Within ML-DFT (r2SCAN), La2Zn3Ga3 [Pmmm] is found to have an average speed of sound of 2.6 km/s.

Tm4In5Fe2C7 [Cmcm] was studied in ML-DFT (r2SCAN), where its average speed of sound equals 2.9 km/s.

Within ML-DFT (r2SCAN), Ag8Ga21 [I41/a] is found to have an average speed of sound of 1.9 km/s.

Mg2ZnCrN4 [I-42m] was studied in ML-r2SCAN+rVV10, where its average speed of sound equals 4.5 km/s.

ScSrCo [Cmcm] was studied in ML-DFT (r2SCAN), where its average speed of sound equals 2.3 km/s.

Within ML-DFT (r2SCAN), Mg4GeTe [P4/mmm] is found to have an average speed of sound of 3.0 km/s.

ScPdCoIn [I4/mcm] was studied in ML-DFT (r2SCAN), where its average speed of sound equals 3.0 km/s.

Fe2ZnSi [I4/mmm] was studied in ML-DFT (r2SCAN), where its average speed of sound equals 3.7 km/s.

MoMnPt6 [P4/mmm] was studied in ML-DFT (r2SCAN), where its average speed of sound equals 2.7 km/s.

Within ML-r2SCAN+U, Sr6Cr2Fe2TeO17 [R-3] is found to have an average speed of sound of 4.1 km/s.

Within ML-r2SCAN+U, CaSnGe2O6 [P42mc] is found to have an average speed of sound of 3.1 km/s.

Within ML-DFT (r2SCAN), Zr48GaCo7CuNi7 [Cm] is found to have an average speed of sound of 2.7 km/s.